Surrogate-model predictions

WC-type MoP(10-11)/monoclinic CuAl(10-1) interface by ML-r2SCAN+rVV10 => ideal work of separation (W_sep) 3.39 J/m2
cubic ScAl₃(100)/cubic ZnGa₂O₄(100) interface by ML-r2SCAN+rVV10 (remark: this method failed a lab check: work of separation) => ideal work of separation (W_sep) 2.92 J/m2
CuZn(110) on Hf-ended SrHfO3(010) (orthorhombic perovskite structure) by ML-r2SCAN+rVV10 (remark: this method failed a lab check: a work of adhesion's change between two substrates) => separation work 1.13 J/m2
D03 Fe₃Al(110)/tetragonal Mo₂B(001) interface by ML-r2SCAN+rVV10 => ideal work of separation (W_sep) 4.79 J/m2
trigonal ZrTe₂(0001)/orthorhombic K₂PtS₂(011) interface by ML-r2SCAN+rVV10 (remark: this method failed a lab check: work of separation) => ideal work of separation (W_sep) 0.38 J/m2
hexagonal BeO(10-10)/rhombohedral MoS₂(0001) interface by ML-r2SCAN+rVV10 => ideal work of separation (W_sep) 0.38 J/m2
hexagonal Ti₂AlC(0001)/orthorhombic TiGe₂(111) interface by ML-r2SCAN+rVV10 => ideal work of separation (W_sep) 3.74 J/m2
Ir(001) deposited on MgAl₂O₄(001) by ML-r2SCAN+rVV10 (remark: this method failed a lab check: a work of adhesion's change between two substrates) => separation work 1.07 J/m2
Fd-3m HfW2(110) on F-43m BeSe(110) by ML-r2SCAN+rVV10 (remark: this method failed a lab check: work of separation) => ideal work of separation (W_sep) 2.13 J/m2
CrB-type NiB(111)/trigonal CdAs₂O₆(10-11) interface by ML-r2SCAN+rVV10 (remark: this method failed a lab check: work of separation) => ideal work of separation (W_sep) 1.29 J/m2
tetragonal CrO₂(101)/hexagonal Nb₅N₆(0001) interface by ML-r2SCAN+rVV10 => ideal work of separation (W_sep) 3.49 J/m2
δ-NbN(100)/tetragonal Cu₂CdSiTe₄(001) interface by ML-r2SCAN+rVV10 (remark: this method failed a lab check: work of separation) => ideal work of separation (W_sep) 1.01 J/m2
F-43m InAs(110) on I4/mmm OsAl2(101) by ML-r2SCAN+rVV10 => ideal work of separation (W_sep) 1.94 J/m2
orthorhombic RuP₂(101)/tetragonal InGaAs₂(001) [zincblende (100)] interface by ML-r2SCAN+rVV10 => ideal work of separation (W_sep) 1.64 J/m2
R-3m PtCoO2(01-12) on I4/m Ta4N5(100) by ML-r2SCAN+rVV10 => ideal work of separation (W_sep) 2.4 J/m2
hexagonal ZnO(10-10)/tetragonal ZrO₂(001) interface by ML-r2SCAN+rVV10 => ideal work of separation (W_sep) 1.4 J/m2